Estimates for ideal, clean interfaces

| formula | method | work of separation [J/m²] |
|---|---|---|
| SrBi2O4(100) [C2/m]/C(110) [Fd-3m] | estimated r²SCAN+rVV10 | 0.62 |